Surrogate-model predictions for known or invented materials (not simulated directly):

When MnKCsAs₂O₆ (space group P2₁) is calculated with ML-r2SCAN+U, the predicted least direct gap is 3.48 eV. We ran ML-r2SCAN on Na₃K₆BSb₂N₆ (space group C2/c) and found that its predicted least direct gap is 1.97 eV. When YbLiBr₄ (space group I4₁/a) is calculated with ML-HSE06, the predicted least direct gap is 2.18 eV. When VTaO₄ (space group P2₁/c) is calculated with ML-r2SCAN+U, the predicted least direct gap is 1.18 eV. When PdCo₂Rb₂S₄ (space group C2/m) is calculated with ML-HSE06, the predicted least direct gap is 1.93 eV. When FeCdSiH5 (space group C2/c) is calculated with ML-r2SCAN+U, the predicted least direct gap is 1.00 eV. When AcTl₂SbTe₄ (space group C2/m) is calculated with ML-r2SCAN+rVV10, the predicted least direct gap is 1.03 eV. We ran ML-r2SCAN on NaIn₃Cr₂O₁₄H₆ (space group R3̄m) and found that its predicted least direct gap is 2.96 eV. When Au₂CdO₄ (space group I4₁/amd) is calculated with ML-r2SCAN+U, the predicted least direct gap is 1.74 eV. When NaAl₂O₄H (space group P2₁/m) is calculated with ML-r2SCAN, the predicted least direct gap is 5.96 eV. When PaNaF₆ (space group C2/m) is calculated with ML-HSE06, the predicted least direct gap is 6.78 eV. When In₂Cu₂O₅ (space group Pna2₁) is calculated with ML-r2SCAN+U, the predicted least direct gap is 1.40 eV.